Within ML-r2SCAN+rVV10, dicesium cerium hexachloride (P3c1, no. 158) (remark: without LO-TO splitting) is found to have a highest Γ-point phonon frequency of 294 cm⁻¹.

Within ML-G0W0 with spin-orbit coupling, Mg<sub>2</sub>ZnP<sub>2</sub> (P2<sub>1</sub>/m) is found to have a predicted VBM–CBM gap of 1.80 eV.

Within ML-HSE06, the (11-20) surface of CsH (R3m) (from the bulk band edges) is found to have an ionization energy of 3.72 eV.

CsAgMnCl<sub>4</sub> (P2<sub>1</sub>/m) was studied in ML-r2SCAN+U+rVV10, where its effective mass of electrons equals 0.49 m_e.

A neutral Al vacancy in PrAlSi2 (P-3m1) (Al-rich) was studied in ML-r2SCAN, where its defect formation enthalpy ΔH<sub>f</sub> equals 1.04 eV.

P6/mmm MgB2(10-11) on C2/m Gd3BiO3(001) was studied in ML-r2SCAN+rVV10 with HSE06 band edges (remark: this method failed a lab check; 4f levels left out), where its electron Schottky barrier equals 0.88 eV.

Within an ML model of the study of adsorption in HSE06+D4 (starting from r2SCAN's structures), Hf<sub>4</sub>Zr<sub>12</sub>C<sub>15</sub>(13-41) (Im-3m) is found to have a CO adsorption energy (HSE06+D4) of -2.36 eV.

the a-BGaO<sub>3</sub>/GaN interface was studied in ML-r2SCAN with hybrid band edges (remark: a learned potential made the glass; this method failed a lab check), where its conduction-edge offset (BGaO<sub>3</sub> minus GaN) equals 2.07 eV.

Within ML-r2SCAN+rVV10, C<sub>5</sub>H<sub>8</sub>S<sub>4</sub>O<sub>6</sub> (P-1) is found to have an effective hole mass of 6.1 m_e.

Within ML-r2SCAN+U, BaCoNbO<sub>5</sub> (C2/c) is found to have an effective mass of electrons of 11.4 m_e.

Rb<sub>2</sub>TlPaF<sub>8</sub> (I-4m2) was studied in ML-r2SCAN, where its predicted VBM–CBM gap equals 3.74 eV.

Within ML-r2SCAN, RbTi<sub>2</sub>N<sub>3</sub> (P-3m1) is found to have an ion-clamped dielectric constant (r²SCAN) of 9.9.

The (011) surface of TmTaO4 (P21/c) was studied in an ML model of the study of adsorption in HSE06 (starting from r2SCAN's structures), where its H<sub>2</sub>O adsorption energy (HSE06) equals -0.97 eV.

Within ML-PBEsol, HfNi<sub>2</sub>B<sub>4</sub> (Immm) is found to have a compression modulus of 268 GPa.

CaNb/a-ZrO<sub>2</sub> was studied in ML-r2SCAN (remark: a learned potential made the glass; this method failed a lab check), where its WF_eff equals 3.54 eV.

amorphous Ta<sub>0.56</sub>Bi<sub>0.21</sub>Ge<sub>0.14</sub>La<sub>0.09</sub>O<sub>2.13</sub> was studied in ML-r2SCAN (remark: a learned potential made the glass), where its zero-frequency dielectric constant equals 19.4.

Ba<sub>4</sub>Ta<sub>2</sub>O<sub>9</sub>(10-10) covered by triclinic HfZrO<sub>4</sub>(001) [baddeleyite (001)] was studied in ML-r2SCAN+rVV10 with HSE06 band edges, where its ΔE<sub>v</sub> (HfZrO<sub>4</sub> relative to Ba<sub>4</sub>Ta<sub>2</sub>O<sub>9</sub>) equals -1.36 eV.

Ca3InAs3 (Pnma) was studied in ML-r2SCAN, where its ΔE<sub>f</sub> equals -1.19 eV per atom.

Within ML-r2SCAN, CoRh/a-ZrO<sub>2</sub> (remark: a learned potential made the glass; this method failed a lab check) is found to have a WF_eff of 4.68 eV.

monolayer GaTe on ZrC(100) was studied in ML-r2SCAN+rVV10, where its unrelaxed work of adhesion equals 0.44 J/m².

Within ML-r2SCAN, HfTi<sub>2</sub>As<sub>9</sub> (P1) is found to have an ω<sub>p</sub> of 2.06 eV.

Within ML-r2SCAN, CrTi<sub>23</sub>O<sub>48</sub>(010) (Cm) (from the bulk band edges) is found to have an ionization energy of 6.48 eV.

Within ML-r2SCAN, amorphous W<sub>0.7</sub>Fe<sub>0.18</sub>Ta<sub>0.12</sub> (remark: a learned potential made the glass) is found to have an energy of formation from the elements of 0.35 eV per atom.

Y12Sn5BiAs3S34 (C2/m) was studied in ML-HSE06, where its predicted VBM–CBM gap equals 1.84 eV.

amorphous Mg<sub>0.3</sub>Se<sub>0.38</sub>S<sub>0.32</sub> was studied in ML-r2SCAN+rVV10 (remark: a learned potential made the glass), where its modulus of elasticity equals 31.9 GPa.

Within ML-r2SCAN, Ca<sub>2</sub>Au<sub>3</sub>RuP<sub>4</sub> (P-4m2) is found to have a compression modulus of 105 GPa.

Lu<sub>2</sub>OCl<sub>4</sub>(011) (Pnna) (from the bulk band edges) was studied in ML-r2SCAN, where its ionization energy equals 8.16 eV.

Within ML-r2SCAN, amorphous Zr55Co45 (remark: a learned potential made the glass) is found to have an energy of formation from the elements of -0.08 eV per atom.

ML Bi<sub>2</sub>Se<sub>3</sub> in contact with HfSiS was studied in ML-r2SCAN+rVV10 with HSE06 band edges (remark: this method failed a lab check), where its electron Schottky barrier equals -0.56 eV.

Within ML-r2SCAN+rVV10, Ce(001) on Ta-ended Ta2N(10−11) (ε-Fe2N structure) (remark: this method failed a lab check) is found to have an ideal work of separation of 3.59 J/m².

Within ML-r2SCAN, PtSc<sub>7</sub>W<sub>12</sub>O<sub>48</sub> (P1) is found to have a predicted VBM–CBM gap of 1.31 eV.

Ti<sub>4</sub>MoO<sub>4</sub>N (P4/mbm) was studied in ML-r2SCAN, where its ω<sub>p</sub> equals 3.61 eV.